Estimated by a model fitted to DFT

surrogate r²SCAN run on aluminium oxide in R-3c, selenium–vacancy pair moving on the oxygen sublattice, corundum, q = 0 finished: migration barrier = 4.93 eV
ML-estimated HSE run on 4H-carborundum, pair made of a phosphorus atom occupying a silicon lattice site and a vanadium interstitial defect finished: binding energy (positive if they attract) (Fermi level at the valence band's top) = -1.43 eV
ML-predicted HSE run on diamond cubic elemental silicon, pair made of a manganese interstitial defect and a nickel interstitial defect (Mn(i)–Ni(i)) (remark: shallow levels aren't counted) finished: transition level above valence band (+2/+1) = 0.3 eV
ML-predicted HSE run on monoclinic hafnium dioxide, pair made of a potassium atom occupying a hafnium lattice site and a zirconium atom occupying a hafnium lattice site (K(Hf)–Zr(Hf)) finished: binding energy (positive if they attract) (K_Hf(-3) + Zr_Hf(0) → K_Hf–Zr_Hf(-3)) = 0.07 eV